Output of a DFT surrogate.

crystal; space group; case; functional; remark; result
Bi1 Pt1 Sr1; Imma, #74; -; ML-r2SCAN+rVV10; -; mean sound speed 1.9 km/s
Al2 O4 Ra1; Imma, #74; -; ML-r²SCAN; -; estimated gap slope with log volume -5.4 eV
C27H24CrN2; R3; -; ML-r2SCAN+rVV10 shifted to the HSE06 gap; -; birefringence at 589 nm 0.09
Au3 Pd4 Sb2; C2/m, #12; -; ML-r²SCAN; -; width of hyperbolic range 0.00 eV
KMgCrBr6; P-31c; -; ML-r2SCAN+U+rVV10; -; gap slope with pressure 6 meV/GPa
Ag7 Ru5; C2/m, #12; -; ML-r²SCAN; -; absorption of a small sphere in water (700 to 1350 nm) 2.9 μm²/μm³
O4 Sn1 Tl4; P1̄, #2; -; ML-r²SCAN; -; electron polaron binding 49 meV
amorphous silicon-nitrogen-oxygen-hydrogen (58 at.% Si, 12 at.% N, 15 at.% O and 15 at.% H, mass density 2.040 g cm⁻³); -; -; ML-r2SCAN+rVV10; a learned potential made the glass; mean bond length 2.07 Å
Ca5 Pt1 Ti10 Zn8; P4/mmm, #123; -; ML-r²SCAN; -; reflectance (450 nm) 50 %
Ga1 Ni6 O8; P312, #149; -; ML-r²SCAN; -; colour CIELAB (L*) 49
Ge8 Mg7 O24; C2/m, #12; -; ML-r²SCAN; -; ionic permittivity 7
Ir1 Zn1 Zr1; Pnma, #62; -; ML-r²SCAN; -; Poisson ratio 0.39
Mn4Bi; Pm-3m; -; ML-r²SCAN; -; elastic constant (C11) 93 GPa
CaSrNF; R3m; -; ML-r²SCAN; -; isochoric specific heat at 298 K 0.55 J/(g K)
La1 O8 Sc1 V2; Cmmm, #65; -; ML-r2SCAN shifted to the HSE06 gap; -; birefringence at long wavelengths 0.15
Br2 Pt1 S2 Se4; P1̄, #2; -; ML-HSE; -; estimated least direct gap 2.0 eV
Ge4 Ir3 Mn1 Zr24; Cm, #8; -; ML-r²SCAN; -; resistivity times mean free path 29 ×10⁻¹⁶ Ω m²
Ni1 Ru2 Si9; P4/mmm, #123; -; ML-r²SCAN; -; spin polarisation at Fermi level 7 %
Ag3 B3 In3 O6 Zr13; P6̄m2, #187; -; ML-r²SCAN; -; elastic constant (C44) 58 GPa
Hf1 N4 Zn2 Zr1; I4₁/amd, #141; (101) surface plane, from the bulk band edges; ML-r²SCAN; -; electron affinity 3.2 eV
Cd1 K1 N3 O6; R3, #146; -; ML-HSE; -; reflectance below the gap 0.051
Ni2 O5 Y2; C2/c, #15; -; ML-r2SCAN+U; -; hole density of states mass 6 m_e
Al1 Au1 Ga2 La1; Fm3̄, #202; -; ML-r²SCAN; -; states at the Fermi level 0.27 per eV per atom
Gd1 Mo2; Fd3̄m, #227; -; ML-GGA-PBEsol; -; lead of parallel spins over the best other order 20 meV per magnetic atom
KCrON5; P21/c; -; ML-r2SCAN + spin-orbit coupling; -; conduction spin splitting 0 meV
Br6 In2 K1 Tl3; C2/m, #12; -; ML-r2SCAN+rVV10; -; cohesive energy 2.9 eV/atom
C1 O7 Si1 Y2; P1̄, #2; -; ML-r²SCAN; -; mean phonon frequency 500 cm-1
Ga1 Sc3 Sn9 Yb1; Pm3̄m, #221; -; ML-r²SCAN; -; vibrational free energy (200 K) -17 meV/atom
Sc6BW4S4; Aem2; -; ML-r²SCAN; -; width of hyperbolic range 0.00 eV
Be4 Ir3 La2 Lu1; P4̄m2, #115; -; ML-r²SCAN; -; mean sound speed 1.9 km/s
Al2 Ga4 S16 Sr6 Zn1; Pm, #6; -; ML-r²SCAN; -; hole polaron binding 109 meV
Al4 O7 Sr1; C2/c, #15; at 300 K; ML-r²SCAN; -; tunnelling percent of conductivity 6